Estimated by a model fitted to DFT

estimated r2SCAN+rVV10 gives an orthorhombic PtSi(011)/CsCl-type NdHg(110) stack a work of interfacial separation of 2.39 J/m².

estimated r2SCAN+rVV10 predicts that an orthorhombic HfSi(210)/L10 NbIr(110) stack has a work of interfacial separation of 4.15 J/m².

estimated r2SCAN+rVV10 predicts that a 413 MAX phase AlTi4N3(0001)/hexagonal Dy(10-10) stack has a work of interfacial separation of 2.88 J/m².

estimated r2SCAN+rVV10 predicts that a MoSi2-type TaNi2(001)/hexagonal Ho(0001) stack has a work of interfacial separation of 3.95 J/m².

estimated r2SCAN+rVV10 predicts that Cmcm Nb2B3(010) on P6/mmm TaB2(10-11) has a work of interfacial separation of 3.75 J/m².

estimated r2SCAN+rVV10 gives Fm-3m TaC(100) on P-3m1 Ta2C(0001) a work of interfacial separation of 4.08 J/m².

estimated r2SCAN+rVV10 predicts that RuAl(110) in contact with GeO2(100) (rutile type) (remark: this method failed a lab check: a work of adhesion's change between two substrates) has a work of separation (WoS) of 1.86 J/m².

estimated r2SCAN+rVV10 predicts that P6/mmm YSi2(10-10) on P-3m1 ZrTe2(0001) has a work of interfacial separation of 0.37 J/m².

estimated r2SCAN+rVV10 gives an α-B6O(0001)/tetragonal MgF2(101) stack a work of interfacial separation of 1.17 J/m².

estimated r2SCAN+rVV10 predicts that Fd-3m PrMg2(100) on Pm-3m BaZrO3(100) (remark: this method failed a lab check: work of separation) has a work of interfacial separation of 1.94 J/m².

estimated r2SCAN+rVV10 predicts that a C15 YRh2(110)/cubic NbN(100) stack has a work of interfacial separation of 2.69 J/m².

estimated r2SCAN+rVV10 predicts that an orthorhombic SrNbO3(100)/orthorhombic La2TiO5(001) stack (remark: this method failed a lab check: work of separation) has a work of interfacial separation of 1.89 J/m².

estimated r2SCAN+rVV10 gives a B2 HoMg(100)/cubic CeO2(110) stack (remark: this method failed a lab check: work of separation) a work of interfacial separation of 3.14 J/m².

estimated r2SCAN+rVV10 predicts that a trigonal HfTe2(0001)/orthorhombic HfTe5(010) stack has a work of interfacial separation of 0.24 J/m².

estimated r2SCAN+rVV10 predicts that a marcasite-type NiSb2(010)/tetragonal AgAuF4(110) stack (remark: this method failed a lab check: work of separation) has a work of interfacial separation of 0.94 J/m².

estimated r2SCAN+rVV10 predicts that a cubic BAs(111)B/α-Mg3Sb2(0001) stack has a work of interfacial separation of 1 J/m².

estimated r2SCAN+rVV10 gives a hexagonal Ti2GaC(10-10)/cubic KCl(110) stack (remark: this method failed a lab check: work of separation) a work of interfacial separation of 0.45 J/m².

estimated r2SCAN+rVV10 gives a fcc Pt(110)/tetragonal AgTcO4(112) stack (remark: this method failed a lab check: work of separation) a work of interfacial separation of 1.32 J/m².

estimated r2SCAN+rVV10 predicts that Sn(100) on MgWO4(010) (wolframite structure) (remark: this method failed a lab check: a work of adhesion's change between two substrates) has a work of separation (WoS) of 0.37 J/m².

estimated r2SCAN+rVV10 gives Cd(0001) in contact with Mg-terminated aluminium diboride-structured MgB2(0001) (remark: this method has passed no lab check, and failed one on pairs that react) a work of separation (WoS) of 1.47 J/m².

estimated r2SCAN+rVV10 gives a hexagonal HfB2(10-11)/tetragonal HfO2(100) stack (remark: this method failed a lab check: work of separation) a work of interfacial separation of 1.99 J/m².

estimated r2SCAN+rVV10 gives K(110) in contact with orthorhombic perovskite-structured SrSnO3(001) (remark: this method failed a lab check: a work of adhesion's change between two substrates) a work of separation (WoS) of 1.4 J/m².

estimated r2SCAN+rVV10 predicts that a tetragonal MgH2(101)/tetragonal KAgO(110) stack has a work of interfacial separation of 0.8 J/m².

estimated r2SCAN+rVV10 gives Pna21 ZnCl2(010) on Pm-3m Na3OCl(110) a work of interfacial separation of 1.17 J/m².

estimated r2SCAN+rVV10 predicts that Bi(0001) in contact with Ru-terminated caesium chloride-structured RuSi(111) (remark: this method has passed no lab check, and failed one on pairs that react) has a work of separation (WoS) of 1.89 J/m².

estimated r2SCAN+rVV10 predicts that a fcc Pd(111)/cubic TiIr3(111) stack has a work of interfacial separation of 4.94 J/m².

estimated r2SCAN+rVV10 predicts that a fcc Cu(111)/tetragonal Ta2Si(112) stack has a work of interfacial separation of 3.68 J/m².

estimated r2SCAN+rVV10 predicts that a cubic V3Si(110)/tetragonal PbTiO3(100) stack (remark: this method failed a lab check: work of separation) has a work of interfacial separation of 3.29 J/m².

estimated r2SCAN+rVV10 predicts that a cubic LaZn(111)/hexagonal BeO(10-10) stack (remark: this method failed a lab check: work of separation) has a work of interfacial separation of 1.22 J/m².

estimated r2SCAN+rVV10 gives a fcc Cu(110)/monoclinic SrSiO3(10-1) stack (remark: this method failed a lab check: work of separation) a work of interfacial separation of 0.73 J/m².

estimated r2SCAN+rVV10 gives a body-centered tetragonal In(110)/cubic ZrB12(100) stack a work of interfacial separation of 2.04 J/m².

estimated r2SCAN+rVV10 predicts that a rhombohedral Bi4Se3(0001)/rhombohedral PdCoO2(01-15) stack has a work of interfacial separation of 1.44 J/m².